Rough figures, taken from calculations and perturbed at random

1. wurtzite AlN (space group No. 186), Zr_{Al} defect: approximate HSE06 hybrid DFT transition level below conduction band (+1/0) 0.74 eV
2. α-quartz GeO2 (space group No. 152), Mg_{Ge} defect: approximate HSE06 hybrid DFT (remark: the host may rearrange around Mg_Ge(+1); the host may rearrange around Mg_Ge(+2)) transition level below conduction band (+2/+1) 4.45 eV